Approximate values from a learned model for real and hypothetical materials (not first-principles results).

amorphous Si3Se97 by ML-r²SCAN+rVV10 (remark: a learned potential made the glass) => average number of nearest neighbors per atom 2
Sc6GaSi2 in Immm by ML-r2SCAN => σ_abs/V for a small spherical nanoparticle in water at λ = 400–700 nm 18 μm²/μm³
LiZnSiS3(SH) in P2_12_12_1, absolute temperature 300 K by ML-r2SCAN => heat-capacity-weighted anharmonic phonon linewidth as a percentage of frequency 2.8
AgSnSi2Te6 in C2/c by ML-r²SCAN+rVV10 => lowest principal unscreened plasma frequency 1.3 eV
BeAs in Pbca, (102) surface by ML-r2SCAN => predicted band gap at the surface 0.7 eV
Pb4I3Br5 in P3m1 by ML-r²SCAN+rVV10 => atomisation energy per atom including spin-orbit effects 2.3 eV/atom
Hf5ScTiC5Se2 in C2/c by ML-r2SCAN => shear-wave speed c_s 3.7 km/s
Ba15Co5Ag3Pt in C2/m by ML-r²SCAN+rVV10 => √⟨v_F²⟩ 1.9 ×10⁵ m/s
Nb18V2Mo3Ir9 in Pm-3 by ML-r2SCAN => ΔE_f with SOC -0.5 eV/atom
La2HfNi4Bi3 in P-4m2 by ML-r2SCAN => mass per unit volume 10 g/cm^3
Cu2CdGeTe2Se2 in C2 by ML-r²SCAN+rVV10 and r²SCAN => maximum piezoelectric strain constant in shear 3.2 pC/N
K9Rb6Sb2I3O9 in P63/mmc by ML-r²SCAN+rVV10 => zero-point energy 31 meV per atom